Output of a DFT surrogate for known or invented materials:

- cubic GaSb (110)/tetragonal Zn3P2 (001) interface: ML-r²SCAN+rVV10 (remark: this method failed a lab check) interfacial work of separation 0.78 J m-2